Properties predicted by machine learning for materials that may not exist (not first-principles results):

Y₇BiTe₁₂ (C2/m, monoclinic), V_Bi by ML-hybrid DFT (HSE06) (remark: further charges may be stable) => transition level above valence band (0/-1) 0.18 eV
MgFe₂ (Pnma, orthorhombic), (001) slab by ML-DFT (r2SCAN) => work function 3.65 eV
KLuC₂O₆ (C2/c, monoclinic) by ML-DFT (r2SCAN) => electron effective mass 1.19 m_e
In₀.₄₆Y₀.₃₈Sn₀.₁₆O₁.₅₈ glass by ML-DFT (r2SCAN) (remark: a learned potential made the glass) => static dielectric constant 16.9
SnO₂(100) with a Pr₂O₂Te(103) overlayer by ML-r2SCAN+rVV10 with HSE06 band edges (remark: 4f levels left out) => valence offset (film less substrate) 3.07 eV
Sn₂CuPd₆ (P4₂/mnm, tetragonal) by ML-DFT (r2SCAN) => predicted band gap 0.00 eV
amorphous Si48Au24Zn16Zr12 oxide by ML-r2SCAN with HSE06's shift (remark: a learned potential made the glass; this method failed a lab check) => predicted Tauc gap 4.27 eV
SbSe₂ (P6₃/mmc, hexagonal), Se vacancy migration, ion charge: -2, path: the easiest by ML-r2SCAN+rVV10 on a learned potential's paths => migration barrier 0.76 eV
Pd₁₀YCa (Pmmm, orthorhombic), (120) slab by ML-DFT (r2SCAN) => work function 4.34 eV
Pt (Fm-3m), dilute Al solute by ML-DFT (r2SCAN) => heat of solution from its element -2.96 eV
Co₉Fe₂V₂N₃ (Cmmm, orthorhombic) by ML-DFT (r2SCAN) => plasma frequency 2.24 eV
Co (cobalt) (Fm-3m, cubic), dilute-limit Ca incorporation by ML-DFT (r2SCAN) => heat of solution from its element 2.80 eV
amorphous Ge31As26Se43 by ML-r2SCAN with HSE06's shift (remark: a learned potential made the glass; this method failed a lab check) => predicted Tauc gap 1.09 eV
ZrMnZnO₄ (Pnma, orthorhombic), (100) slab by ML-DFT (r2SCAN) => ionization potential 4.10 eV
PbGeTeO₆ (P312, trigonal), (11-22) slab by ML-r2SCAN+rVV10 => ionization potential 6.82 eV
Tb2ScGe2 (P4/mbm) by ML-DFT (r2SCAN) => shear modulus 59 GPa